Surrogate-model predictions

When the As_O-B_Zr complex in m-ZrO2 is calculated with ML-estimated HSE06 (remark: shallow levels aren't counted), the transition level above valence band (+7/+6) is 0.3 eV.

We ran ML-estimated HSE06 on the nearest-neighbour pair of a vacant O site and an extra Ni atom between lattice sites in m-HfO2 (remark: shallow levels aren't counted) and found that its (+4/+3) level measured from the valence band maximum is 1.65 eV.

We ran ML-estimated HSE06 on interstitial Cl next to interstitial Li in α-Al2O3 (remark: shallow levels aren't counted) and found that its E(+2/+1) − E_VBM is 2.88 eV.

We ran estimated HSE06 on O on Si's site next to Pt on Si's site in diamond cubic Si (remark: shallow levels aren't counted) and found that its transition level above valence band (+2/+1) is 0.15 eV.

We ran ML-estimated HSE06 on the Ga_Si-Sn_Si complex in 4H-SiC (remark: shallow levels aren't counted) and found that its 0/-1 level relative to the VBM is 0.29 eV.